{"formula": "Al3Sc(111) on a TiO2-terminated BaTiO3(001) substrate", "xc": "ML-r²SCAN+rVV10", "remark": "this method failed a lab check", "work of separation [J/m²]": 1.74}
{"formula": "yttrium fluoride (YF3)", "sg": "Pnma, #62", "xc": "ML-r²SCAN+rVV10", "estimated band gap [eV]": 7.71}
{"formula": "YZn8Co15S32", "sg": "R-3m, #166", "xc": "ML-HSE06", "estimated band gap [eV]": 1.63}
{"formula": "NaCaPaS4", "sg": "Imma, #74", "xc": "ML-HSE06", "electronic permittivity": 4.46}
{"formula": "FeAl2Si", "sg": "P-3m1, #164", "xc": "ML-r2SCAN", "estimated band gap [eV]": 0.00}
{"formula": "amorphous Ta54Hf46 oxide", "xc": "ML-r²SCAN+rVV10", "remark": "a learned potential made the glass", "density [g/cm³]": 8.44}
{"formula": "amorphous Y97Fe3 oxynitride with 8% N", "xc": "an ML model of a learned potential", "density [g/cm³]": 4.79}
{"formula": "Sn(100)/ML α-In2Se3 (tetrahedral In down) contact", "xc": "ML-r²SCAN+rVV10 with HSE06 band edges", "remark": "this method failed a lab check", "electron barrier [eV]": 0.28}
{"formula": "junction between Ga0.5In0.5As and AlSb0.4375As0.5625 on Ge(110)", "xc": "ML-HSE06 with spin–orbit coupling", "remark": "this method failed a lab check", "hole barrier from the first layer into the second [eV]": 0.04}
{"formula": "junction between β-Ga0.75Al1.25O3 and β-Ga0.5Al1.5O3 on β-In0.25Ga1.75O3(010)", "xc": "an ML model of a dielectric-dependent hybrid with spin–orbit coupling", "remark": "this method failed a lab check", "electron barrier from the first layer into the second [eV]": 0.17}
{"formula": "Ag2ZnFeCl6", "sg": "P3", "xc": "ML-r2SCAN", "shear modulus [GPa]": 8.0}
{"formula": "crystalline Ta3VC4 on a-HfO2, with 2 interfacial O atoms per nm²", "xc": "ML-r2SCAN", "remark": "a learned potential made the glass", "unrelaxed work of separation [J/m²]": 3.47}
{"formula": "In8As7N", "sg": "Cmce, #64", "xc": "ML-r2SCAN", "bulk modulus [GPa]": 61}
{"formula": "KVTe2", "sg": "R-3m", "case": "(11-23) surface", "xc": "ML-r2SCAN", "work function [eV]": 3.62}
{"formula": "aluminum phosphate (AlPO4)", "sg": "P-42_1m, #113", "case": "neutral oxygen-site vacancy, O-rich", "xc": "ML-r2SCAN", "defect formation energy [eV]": 4.85}
{"formula": "hexagonal MoS2(0001) contacted by Mo2N(001)", "xc": "ML-r²SCAN+rVV10 with HSE06 band edges", "remark": "this method failed a lab check", "electron barrier [eV]": 0.45}